Estimates for ideal, clean interfaces

RbN3 (112) deposited on tetragonal BaTiO3 (100) by ML-predicted r2SCAN+rVV10 => work of separation W_sep 0.73 J/m²
Cu15Si4 (100) deposited on PbS (100) by ML-predicted r2SCAN+rVV10 (remark: this method failed a lab check: work of separation) => work of separation W_sep 1.27 J/m²
P63/mmc Zr(0001) on Fm-3m TbTe(100) by ML-predicted r2SCAN+rVV10 => work of separation W_sep 1.91 J/m²
Ir (111) deposited on PdSb2 (111) by ML-predicted r2SCAN+rVV10 => work of separation W_sep 2.91 J/m²
Ni (111) deposited on SrN6 (011) by ML-predicted r2SCAN+rVV10 (remark: this method failed a lab check: work of separation) => work of separation W_sep 0.68 J/m²
PdGa (100) deposited on ScAlCO (01-12) by ML-predicted r2SCAN+rVV10 (remark: this method failed a lab check: work of separation) => work of separation W_sep 1.2 J/m²
TaB (010) deposited on PtCoO2 (0001) by ML-predicted r2SCAN+rVV10 => work of separation W_sep 7 J/m²
BaMgF4 (010) deposited on V2MoO8 (010) by ML-predicted r2SCAN+rVV10 => work of separation W_sep 0.65 J/m²
I41/amd Sn(110) on R3m GeTe(11-20) by ML-predicted r2SCAN+rVV10 (remark: this method failed a lab check: work of separation) => work of separation W_sep 0.7 J/m²
Cr3Si (110) deposited on CdTe (100) by ML-predicted r2SCAN+rVV10 (remark: this method failed a lab check: work of separation) => work of separation W_sep 2.57 J/m²
ZrPtGe (100) deposited on PtCoO2 (0001) by ML-predicted r2SCAN+rVV10 => work of separation W_sep 6.11 J/m²
F-43m CuCl(110) on Fm-3m CaF2(110) by ML-predicted r2SCAN+rVV10 => work of separation W_sep 0.45 J/m²
WC (10-10) deposited on BaCeO3 (010) by ML-predicted r2SCAN+rVV10 (remark: this method failed a lab check: work of separation) => work of separation W_sep 1.52 J/m²
NaHoS2 (10-14) deposited on trigonal SiO2 (10-10) by ML-predicted r2SCAN+rVV10 => work of separation W_sep 1.47 J/m²
SiSe2 (010) deposited on YCuO2 (11-20) by ML-predicted r2SCAN+rVV10 => work of separation W_sep 0.44 J/m²
TiN (100) deposited on Fe3O4 (100) by ML-predicted r2SCAN+rVV10 => work of separation W_sep 3.19 J/m²